Values estimated by a neural network:

Task: estimate the ML-DFT (r2SCAN) result for LiTi2N3 (Pmmn).
Answer: low-frequency dielectric constant 64.5